# Values estimated by a neural network for materials that may not exist (not simulated directly)

With ML-r²SCAN with HSE06 band edges, we obtain for a LaZn5/diamond(001) stack (remark: this method failed a lab check) an electron barrier of 4.39 eV.
Calculations on Sb on AlN(000-1) with ML-r2SCAN meta-GGA yield an interface energy of 1.94 J/m².
Calculations on a-Ga27Se73 with ML-HSE06 hybrid DFT (remark: a learned potential made the glass) yield an estimated gap without tail states of 1.93 eV.
Calculations on trigonal La2O2S(0001) with a tetragonal TiAl3(112) overlayer, lattice match 3 with ML-r²SCAN+rVV10 with HSE06 band edges (remark: this method failed a lab check) yield an electron barrier of 0.87 eV.
Calculations on Pm-3m CoAl(110) on R-3 ZnPtF6(01-12) with ML-r²SCAN+rVV10 (remark: this method failed a lab check) yield a work of separation of 1.73 J/m².
Calculations on crystalline MoCuN2 deposited on ZrO2 with ML-r2SCAN meta-GGA (remark: a learned potential made the glass; this method failed a lab check) yield an effective work function of 4.09 eV.
Calculations on a (010) slab of In8V7O28(NO4) in No. 35 (from the bulk band edges) with ML-HSE06 hybrid DFT yield an ionization energy of 9.01 eV.
With ML-r2SCAN meta-GGA, we obtain for MoHfB in No. 63 a phonon-limited resistivity at 300 K of 16.1 μΩ cm.
With ML-r2SCAN meta-GGA, we obtain for the Al5SeO5(010) surface in No. 12 a work function of 3.88 eV.
With ML-HSE06 hybrid DFT, we obtain for BiAl3Te6 in P-1 an estimated band gap of 1.67 eV.
Calculations on a ReSi/c-BN(001) stack with ML-r²SCAN with HSE06 band edges (remark: this method failed a lab check) yield an electron barrier of 3.11 eV.
With an ML model of a dielectric-dependent hybrid with spin–orbit coupling, we obtain for the junction between CaSnO3 and K0.5Ag0.5Ta0.5Nb0.5O3 on PrScO3(001) (remark: this method failed a lab check) a hole barrier from the first layer into the second of -0.99 eV.
Calculations on ZnCoO3 in No. 15 (T/K = 300) with ML-r2SCAN meta-GGA yield an isotopically pure lattice thermal conductivity of 10.9 W/(m K).
Calculations on AgSnF4 in No. 14 with ML-r²SCAN+U yield a mean electron mass of 1.02 m_e.
With ML-r²SCAN+rVV10, we obtain for the cubic Ar(111)/cubic InAs(110) interface (remark: this method failed a lab check) a work of separation of 0.12 J/m².
Calculations on Ni4Si7Br6 in No. 148 with ML-r2SCAN meta-GGA yield an estimated band gap of 0.19 eV.
With ML-r²SCAN with HSE06 band edges, we obtain for a native O interstitial (O_{i}) in CaV2O6 in No. 2 (remark: further charges may be stable) a transition level above valence band (+1/0) of 1.71 eV.
Calculations on a Br dopant on a Se site (Br_{Se}) in MgSe in No. 225 with ML-r²SCAN with HSE06 band edges (remark: further charges may be stable) yield a transition level above valence band (+1/0) of 2.63 eV.
Calculations on ordered Ti2Al0.25Ga0.75O6 in No. 136 with ML-r2SCAN meta-GGA yield a shear modulus of 102 GPa.
Calculations on amorphous 84.4GeO2·15.6Ta2O5 with ML-r²SCAN+rVV10 (remark: a learned potential made the glass) yield a formation energy of -2.11 eV/atom.
With ML-r2SCAN meta-GGA, we obtain for Pt in Ir at 750 K a free energy of segregation to grain boundaries of -0.31 eV.
With ML-r²SCAN with HSE06 band edges, we obtain for a Hg antisite on the Ni site (Hg_{Ni}) in Ni2HgGeS4 in No. 7 (at the defect's most favorable μ limit) (remark: further charges may be stable) a formation energy with Fermi level in mid gap of 0.28 eV.
With ML-r²SCAN+U, we obtain for the WO3(10-10) surface in No. 173 an ionization energy of 8.37 eV.
With ML-r2SCAN meta-GGA, we obtain for Sc4C3 in No. 220 (temperature: 300) a mean lattice thermal conductivity with one isotope of each element at 300 K by the Boltzmann equation in r2SCAN of 11.2 W/(m K).